TaB₂(101̄1) [P6/mmm]/BiTaO₄(010) [Pnna] Schottky contact
functional: ML-r²SCAN+rVV10 with HSE06 band edges
remark: this method failed a lab check
electron barrier: 1.91 eV

MnC₄H₈Cl₂ (#12)
functional: ML-r²SCAN+rVV10
hole mass: 12.4 m_e

Al₂CuSc₄Zn (#166)
functional: ML-DFT-r2SCAN
shear modulus: 48.1 GPa

La2AgAl (P4/mmm), (111) surface
functional: ML-RPBE
adsorption energy of CO by RPBE: -1.32 eV

Ba7Tl3O2 (Cmmm), Ba and Tl on each other's sites, charge: 0
functional: ML-DFT-r2SCAN
energy to exchange two nearby atoms: 1.85 eV

Am3Sc5N3O5 (Cmmm), (010) surface
functional: ML-DFT-r2SCAN
surface energy: 1.05 J/m2

TaFeTe₄ bilayer
functional: ML-r²SCAN+rVV10
remark: this method failed a lab check
work of separation: 0.360 J/m²

ZrH₂(101) [I4/mmm]/ScF₃(100) [Pm3̄m] Schottky contact
functional: ML-r²SCAN+rVV10 with HSE06 band edges
remark: this method failed a lab check
electron barrier: 1.55 eV

HgLi₃O₅P (#85)
functional: ML-DFT-r2SCAN
electronic permittivity: 3.14

interface of PbSn₀.₇₅Zr₀.₂₅O₃ with SrSnO₃ grown on LaLuO₃(001)
functional: an ML model of a dielectric-dependent hybrid+SOC
remark: this method failed a lab check
hole barrier from the first layer into the second: 0.97 eV

LaMnInSe3 (Cmcm)
functional: ML-DFT-HSE06
estimated band gap: 2.18 eV

Mg₅Zn (#65)
functional: ML-DFT-r2SCAN
estimated band gap: 0.00 eV

Ga₂Mg₆N (#123), neutral vacant nitrogen site (VN), N-rich chemical potentials
functional: ML-DFT-r2SCAN
formation energy: 2.83 eV

PtGe/H-terminated diamond(111) contact
functional: ML-DFT-r2SCAN
interface energy: 0.08 J/m²

interface of In₀.₅₆₂₅Ga₀.₄₃₇₅As₀.₆₈₇₅Sb₀.₃₁₂₅ with MgSe₀.₇₅S₀.₂₅ grown on In₀.₈₇₅Al₀.₁₂₅P(110)
functional: ML-HSE06+SOC
remark: this method failed a lab check
hole barrier from the first layer into the second: 2.46 eV

AgCaLaS₃ (#62)
functional: ML-DFT-HSE06
electronic permittivity: 5.98

Li₂S(110) [Fm3̄m]/GdTaO₄(010) [P2/c] heterojunction
functional: ML-r²SCAN+rVV10 with HSE06 band edges
remark: 4f levels left out
valence offset (film less substrate): 2.34 eV

amorphous Nb46Fe26B19Zr9
functional: ML-DFT-r2SCAN
remark: a learned potential made the glass
formation energy: -0.02 eV/atom

ScPt/O-terminated diamond(110) contact
functional: ML-DFT-r2SCAN
interface energy: -3.27 J/m²

a-Sb₃₂Ge₁₈S₂₉Te₂₁
functional: ML-r²SCAN+rVV10
remark: a learned potential made the glass
density: 4.90 g/cm³

Na4TbMgPb2 (P6/mmm)
functional: ML-DFT-r2SCAN
mean linear thermal expansion at 300 K: 28.6 ppm/K

dysprosium sesquioxide (#8)
functional: ML-DFT-r2SCAN
static dielectric constant: 18.2

amorphous 65.3In₂O₃·23.1SnO₂·11.6ZnO
functional: ML-r²SCAN with HSE06's shift
remark: a learned potential made the glass; this method failed a lab check
estimated Tauc gap: 1.97 eV

scandium tungstate (#60), scandium-site zirconium (ZrSc)
functional: ML-r²SCAN with HSE06 band edges
remark: further charges may be stable
transition level above valence band (+1/0): 4.87 eV

In₅O₈Sr (#216)
functional: ML-DFT-r2SCAN
resistivity at 300 K: 103 μΩ cm

Al₃BP (#63)
functional: ML-DFT-r2SCAN
formation energy: -0.14 eV/atom

O₆PdSi₂ (#15), oxygen interstitial (Oᵢ)
functional: an ML model of the study of a defect (r²SCAN, against HSE06's band edges)
remark: further charges may be stable
defect's formation energy in mid-gap, under the growth that favours it: 2.88 eV

NiSb₂(010) [Pnnm]/In₂Si₂O₇(010) [C2/m] interface
functional: ML-r²SCAN+rVV10
remark: this method failed a lab check
work of separation: 0.99 J/m²

Al₂F₁₂Sr₃ (#58), vacant fluorine site (VF)
functional: ML-DFT-HSE06
remark: further charges may be stable
transition level above valence band (+1/0): 7.51 eV

Ca₃SnO(110) [Pm3̄m]/Sb₂Te₃(0001) [R3̄m] heterojunction
functional: ML-r²SCAN+rVV10 with HSE06 band edges
valence offset (film less substrate): 0.90 eV

BaPdSe₂ (#63), antisite palladium on the barium sublattice (PdBa), at the defect's most favorable μ limit
functional: ML-r²SCAN+rVV10 with HSE06 band edges
remark: further charges may be stable
formation energy with Fermi level in mid gap: 1.50 eV

Mg₄MnS₅ (#12)
functional: ML-DFT-HSE06
estimated band gap: 3.49 eV